A fitted model's guesses for real and hypothetical materials.

At the ML-DFT (r2SCAN) level, Gd5O2NS4 [C2/m] shows a vibrational Helmholtz free energy at 1000 K of -329 meV atom⁻¹.
At the ML-r2SCAN+rVV10 level, monoclinic BrGdH<sub>2</sub>O<sub>2</sub> [P2<sub>1</sub>/m] shows a vibrational Helmholtz free energy at 1000 K of -152 meV atom⁻¹.
At the ML-DFT (r2SCAN) level, tetragonal RbSb<sub>3</sub>Zn<sub>4</sub> [P4/mmm] shows a vibrational Helmholtz free energy at 1000 K of -536 meV atom⁻¹.
According to ML-r2SCAN+rVV10, tetragonal Ag<sub>4</sub>Cu<sub>6</sub>Ge<sub>5</sub>O<sub>8</sub>S<sub>12</sub>Zn<sub>5</sub> [I-42m] has a vibrational Helmholtz free energy at 1000 K of -340 meV atom⁻¹.
According to ML-r2SCAN+rVV10, tetragonal magnesium indium telluride [I-4] has a vibrational Helmholtz free energy at 1000 K of -504 meV atom⁻¹.
At the ML-DFT (r2SCAN) level, rhombohedral Ag<sub>2</sub>Rh<sub>3</sub>S<sub>8</sub>Sn [R-3m] shows a vibrational Helmholtz free energy at 1000 K of -336 meV atom⁻¹.
At the ML-r2SCAN+U level, monoclinic MgMoO<sub>5</sub>Si [C2/c] shows a vibrational Helmholtz free energy at 1000 K of -166 meV atom⁻¹.
At the ML-DFT (r2SCAN) level, orthorhombic FeZn<sub>3</sub> [Pmmn] shows a vibrational Helmholtz free energy at 1000 K of -401 meV atom⁻¹.
According to ML-r2SCAN+rVV10, monoclinic F<sub>7</sub>NbXe [P2<sub>1</sub>/c] has a vibrational Helmholtz free energy at 1000 K of -333 meV atom⁻¹.
According to ML-DFT (r2SCAN), orthorhombic H<sub>3</sub>LiO<sub>5</sub>S [Pna2<sub>1</sub>] has a vibrational Helmholtz free energy at 1000 K of -45 meV atom⁻¹.
At the ML-r2SCAN+U level, Ni2HfSnO6 [R3] shows a vibrational Helmholtz free energy at 1000 K of -210 meV atom⁻¹.
At the ML-DFT (r2SCAN) level, tetragonal Ga<sub>2</sub>Mn<sub>2</sub>Y [P4/m] shows a vibrational Helmholtz free energy at 1000 K of -402 meV atom⁻¹.